Machine-learning estimates, not calculations

Task: estimate the ML-r2SCAN+rVV10 result for MnAl (001) covered by Ta (111).
Answer: work of separation 4.51 J/m²

Q: What does ML-r2SCAN+rVV10 give for Ti (10-11) covered by Ti₂AlC (0001)?
A: The work of separation is 4.34 J/m².